Estimated by a model fitted to DFT

- rhombohedral YOF in R$\bar{3}$m, interstitial Ta (Ta$_\text{i}$) diffusion, charge state +3: surrogate HSE06 hybrid DFT migration barrier 2.12 eV
- Si in Fd-3m, Sb migration by the interstitial mechanism, diamond-cubic, charge 0: surrogate r2SCAN meta-GGA migration barrier 0.83 eV
- zircon-type ZrSiO$_4$ in I4$_1$/amd, interstitial As (As$_\text{i}$) diffusion, charge state +1: ML-r2SCAN meta-GGA migration barrier 0.55 eV
- tetragonal ZrO$_2$ in P4$_2$/nmc, vacancy-mediated Lu diffusion on the Zr sublattice, charge state -5: ML-r2SCAN meta-GGA migration barrier 3.08 eV
- Ge in Fd-3m, Si migration by the interstitial mechanism, diamond-cubic, charge +2: surrogate HSE06 hybrid DFT migration barrier 1.09 eV
- ordered ferroelectric ZrHfO$_4$ in Pc, interstitial Au (Au$_\text{i}$) diffusion, charge state +1: surrogate HSE06 hybrid DFT migration barrier 1.38 eV
- rutile SnO$_2$ in P4$_2$/mnm, interstitial In (In$_\text{i}$) diffusion, charge state +1: ML-estimated r2SCAN meta-GGA migration barrier 0.58 eV
- SiC in P63mc, Bi migration by the vacancy mechanism, 4H, on C's site, paired with a vacancy of C, charge -1: estimated HSE06 hybrid DFT migration barrier 4.89 eV
- GeO2 in P42/mnm, Ba migration by the vacancy mechanism, rutile, on Ge's site, paired with a vacancy of Ge, charge -6: ML-estimated r2SCAN meta-GGA migration barrier 2.68 eV